Values estimated by a neural network for possibly hypothetical materials (not calculations).

Calculations on Mg2Zr3PdPt2Al (Pmmm) with ML-DFT (r2SCAN) yield a shear modulus of 47.1 GPa.